Machine-learning estimates, not calculations

## cubic Ni3Ge(111) on cubic InAs(111)A
ML-predicted r2SCAN+rVV10 results
remark: this method failed a lab check: work of separation
work of separation: 1.73 J/m²